Estimates from a network trained on simulations for possibly hypothetical materials (not first-principles results).

[ML-HSE06] Cs2Rb2TiSe4 [P42/mcm, #132]: predicted band-gap energy = 2.90 eV
[ML-r2SCAN+rVV10 with HSE06 band edges] SrPd2(110) on an InAs(100) substrate (remark: this method failed a lab check): electron barrier height = -0.25 eV
[an ML model of a learned potential] amorphous Si21Se79: density = 3.43 g/cm^3
[ML-r2SCAN+rVV10] YAuS2 [C2/c, #15]: hole effective mass mh* = 0.71 mₑ